Re(0001) on top of cubic perovskite-structured KTaO₃(110)
functional: ML-r²SCAN+rVV10
remark: this method failed a lab check
work of separation W_sep: 1.3 J m⁻²

In₀.₃₁₂₅Al₀.₆₈₇₅As₀.₀₆₂₅P₀.₉₃₇₅/In₀.₆₂₅Al₀.₃₁₂₅Ga₀.₀₆₂₅As₀.₁₈₇₅P₀.₈₁₂₅ heterojunction (substrate: Ge(110))
functional: ML-HSE06 with spin–orbit coupling
remark: this method failed a lab check
barrier height for electrons going from In₀.₃₁₂₅Al₀.₆₈₇₅As₀.₀₆₂₅P₀.₉₃₇₅ to In₀.₆₂₅Al₀.₃₁₂₅Ga₀.₀₆₂₅As₀.₁₈₇₅P₀.₈₁₂₅: 0.1 eV

C13H8Br3FeN2O (Pc)
functional: ML-r²SCAN+rVV10
conduction-band effective mass: 15 m₀

B2 V1 W1 (Amm2, orthorhombic)
functional: ML-r2SCAN meta-GGA
Drude plasma frequency: 5.9 eV